Estimates for ideal, clean interfaces

When P4/mmm TiAl(101) on I4/mmm Gd2BiO2(101) is calculated with ML-r²SCAN+rVV10, the work of separation is 1.76 J/m². We ran ML-r²SCAN+rVV10 on a Ni3Sn4(001) [C2/m]/PtSn2(110) [Fm-3m] junction and found that its work of separation is 1.53 J/m². When a NdGa2(0001) [P6/mmm]/NiAl(110) [Pm-3m] junction is calculated with ML-r²SCAN+rVV10, the work of separation is 2.72 J/m². When an Al(100) [Fm-3m]/SnSb2Te4(0001) [R-3m] junction is calculated with ML-r²SCAN+rVV10 (remark: this method failed a lab check: work of separation), the work of separation is 0.53 J/m². We ran ML-r²SCAN+rVV10 on a TmAu(110) [Pm-3m]/CoSi(110) [P213] junction and found that its work of separation is 2.89 J/m². When Pnma LaScO3(100) on Fm-3m CaO(100) is calculated with ML-r²SCAN+rVV10, the work of separation is 1.07 J/m². When a FePt(001) [P4/mmm]/TaB2(0001) [P6/mmm] junction is calculated with ML-r²SCAN+rVV10, the work of separation is 6.12 J/m². When I4/mmm TiH2(101) on Fm-3m CaSe(100) is calculated with ML-r²SCAN+rVV10 (remark: this method failed a lab check: work of separation), the work of separation is 0.54 J/m². When Pm-3n Nb3Te(111) on Pnma ThS2(001) is calculated with ML-r²SCAN+rVV10 (remark: this method failed a lab check: work of separation), the work of separation is 1.99 J/m². We ran ML-r²SCAN+rVV10 on a CdS(11-20) [P63mc]/HfO2(110) [Pca21] junction and found that its work of separation is 0.77 J/m². We ran ML-r²SCAN+rVV10 on a Sc2C(0001) [P-3m1]/WSi2(001) [I4/mmm] junction and found that its work of separation is 3.69 J/m². We ran ML-r²SCAN+rVV10 on a LaMg2(100) [Fd-3m]/TmAu(100) [Pm-3m] junction and found that its work of separation is 2.38 J/m².